Estimated by a model fitted to DFT

α-quartz SiO2 (space group P3221), complex of one Zn atom in place of a host Si atom and the Si vacancy at nearest-neighbour separation by ML-predicted HSE06 => binding energy, neutral complex from neutral partners 2.68 eV